# Machine-learning estimates for known or invented materials (not calculations)

ML-hybrid DFT (HSE06) run on monoclinic C12H12Br4N2O4 (C2/c) finished: predicted min. direct gap = 4.7 eV
ML-r2SCAN+U run on tetragonal CrZrNbO6 (P4_2nm) finished: predicted min. direct gap = 2.5 eV
ML-hybrid DFT (HSE06) run on CsCa3NiPS13 (Cm) finished: predicted min. direct gap = 2.2 eV
ML-r2SCAN+U+rVV10 run on monoclinic BiICl (Cm) finished: predicted min. direct gap = 1.7 eV
ML-hybrid DFT (HSE06) run on trigonal Cs2LiAlF6 (P-3m1) finished: predicted min. direct gap = 9.3 eV
ML-hybrid DFT (HSE06) run on KBa4Sr6P6H3 (C2/m) finished: predicted min. direct gap = 1.9 eV
ML-hybrid DFT (HSE06) run on orthorhombic TiAsO4 (Pma2) finished: predicted min. direct gap = 4.0 eV
ML-hybrid DFT (HSE06) run on monoclinic C15H10BaO6 (P2/c) finished: predicted min. direct gap = 3.8 eV
ML-hybrid DFT (HSE06) run on triclinic Ta2Al6C4SeO24 (P-1) finished: predicted min. direct gap = 4.8 eV
ML-r2SCAN+rVV10 run on monoclinic Fe2H30C3N3O11F30 (Cc) finished: predicted min. direct gap = 2.4 eV
ML-r2SCAN+rVV10 run on monoclinic TlVBr6 (C2/m) finished: predicted min. direct gap = 0.6 eV
ML-r2SCAN+rVV10 run on triclinic Cs2Ba6Ac3La4GdS19 (P-1) finished: predicted min. direct gap = 2.7 eV